Machine-learning estimates, not calculations

The complex formed by Te incorporated on the O sublattice and S incorporated on the O sublattice in A-type lanthanum oxide was studied in ML-DFT-HSE06 (remark: shallow levels aren't counted), where its E_CBM - E(+2/+4) equals 3.56 eV. Within ML-DFT-HSE06, Na on Hf's site next to interstitial Mn in monoclinic HfO2 in P21/c (remark: shallow levels aren't counted) is found to have an E_CBM - E(-1/0) of 2.83 eV. Within ML-predicted DFT-HSE06, the complex formed by Fe incorporated on the Al sublattice and Fe incorporated on the Al sublattice in wurtzite aluminum nitride in P6_3mc, No. 186 (remark: shallow levels aren't counted) is found to have an E_CBM - E(-2/-1) of 1.61 eV. Within ML-predicted DFT-HSE06, the complex formed by W incorporated on the Zr sublattice and Be incorporated on the Zr sublattice in monoclinic zirconia (remark: shallow levels aren't counted) is found to have an E_CBM - E(-2/-1) of 1.19 eV. The complex formed by Na incorporated on the Al sublattice and Ge incorporated on the Al sublattice in sapphire (alumina) was studied in ML-DFT-HSE06 (remark: shallow levels aren't counted), where its E_CBM - E(-3/-1) equals 1.64 eV. The complex formed by Sr incorporated on the Si sublattice and Cl incorporated on the O sublattice in zirconium silicate (ZrSiO4) in I4_1/amd, No. 141 was studied in ML-DFT-HSE06 (remark: shallow levels aren't counted), where its E_CBM - E(-3/-1) equals 0.13 eV. The complex formed by Li incorporated on the Si sublattice and Ge incorporated on the Si sublattice in quartz (silica) in P3_221, No. 154 was studied in estimated DFT-HSE06 (remark: shallow levels aren't counted), where its E_CBM - E(-3/-2) equals 3.56 eV. The complex formed by a native In interstitial and a native Ga interstitial in IGZO (InGaZnO4) in P2/m, No. 10 (alloy in an ordered configuration) was studied in estimated DFT-HSE06 (remark: shallow levels aren't counted), where its E_CBM - E(+4/+6) equals 1.22 eV.